These calculated values have been blurred a little, so none is exact.

With approximate DFT-HSE06, the binding energy (positive if they attract) (S_C(+1) + Si_C(0) → S_C–Si_C(+1)) for silicon on the carbon site paired with carbon-site sulfur in 4H-SiC is -0.2 eV.
Question: For a Σ27(115) grain boundary in Cu with S in hole 1, in a 3-fold cell, what is the segregation energy per defect in approximate r²SCAN (Ansatz, relaxing)? Answer: about -1.0 eV.
Modelling N substituting for As or P at the In0.5Ga0.5As/InP(001) interface (1.43×10¹⁴ cm⁻²) with approximate DFT-HSE06, one finds that the segregation energy (from the interior of In0.5Ga0.5As) is -0.15 eV.
Estimated binding energy (positive if they attract) (Fermi level at the conduction band's bottom) for Nb on Zr's site next to interstitial F in monoclinic ZrO2 (P21/c) (remark: Nb_Zr–F_i can rearrange into a lower defect; F_i can rearrange into a lower defect) (approximate DFT-HSE06): -0.24 eV.
As for the hydrogen interstitial paired with oxygen-site fluorine in cubic Y2O3, the binding energy (positive if they attract) (F_O(0) + H_i(-1) → F_O–H_i(-1)) with approximate DFT-HSE06 comes out at about -0.5 eV.
The approximate DFT-r2SCAN data give the metastable transition level above valence band (-2/-3) for hafnium-site tungsten in monoclinic HfO2 (P2_1/c, #14) (remark: some electrons of W_Hf(-3) may be the host's own) as about 4.22 eV.
Note that the approximate DFT-r2SCAN transition level above valence band (+3/+2) for hafnium-site tantalum paired with oxygen-site carbon in monoclinic HfO2 is 1.43 eV.
Evaluating the segregation energy (from the interior of Ge) for tellurium occupying Ge or Si lattice sites at the interface of germanium on (001)-oriented silicon (1.69×10¹⁴ cm⁻²) with approximate DFT-r2SCAN gives about -0.1 eV.
If you need the segregation energy from the bulk for selenium replacing silicon at site 2 (surrounded by 1 Ge and 3 Si) in atomic layer 3 of sample 13 of an amorphous Ti0.50(Si,Ge)0.50 contact on Si0.5Ge0.5, approximate HSE06 + SOC gives -1.82 eV.
For WS2 on PdSe2 (remark: this method failed a lab check: barrier for holes), the hole barrier from the lower sheet into the upper expected from approximate r²SCAN+rVV10 with HSE06 band edges is 0.14 eV.
We report the approximate DFT-r2SCAN segregation energy (from the interior of GaAs) for F as an interstitial at the interface of GaAs on Ge(110) (1.46×10¹⁴ per cm²) as about -0.14 eV.
Evaluating the transition level above valence band (0/-1) for an oxygen divacancy in sinoite (Si2N2O) with approximate DFT-HSE06 gives 5.2 eV.
With the approximate DFT-r2SCAN functional, the segregation energy per defect for the Ru (10-13) GB containing a vacancy at its loose site works out to -0.3 eV.
